Surrogate-model predictions

crystal  space group  case  method  result
zinc-blende boron nitride  -  O_N-Cl_N associate  ML-estimated hybrid DFT (HSE06)  binding energy of the complex for neutral defects (energy released on pairing) 1.41 eV
gallium(III) phosphide (GaP)  -  Vac_Ga-Li_Ga associate  ML-hybrid DFT (HSE06)  binding energy of the complex for Li_Ga²⁻ + Vac_Ga⁰ -> (Li_Ga-Vac_Ga)²⁻ (energy released on pairing) 0.56 eV
CaF2  Fm-3m  O on F's site next to interstitial Mn  ML-predicted hybrid DFT (HSE06)  binding energy of the complex for O_F⁻ + Mnᵢ⁰ -> (O_F-Mnᵢ)⁻ (energy released on pairing) 0.34 eV
gallium(III) arsenide (GaAs)  -  Mnᵢ-Hf_Ga associate  surrogate hybrid DFT (HSE06)  binding energy of the complex for Hf_Ga⁺ + Mnᵢ⁰ + e⁻ -> (Hf_Ga-Mnᵢ)⁰ (energy released on pairing) 0.29 eV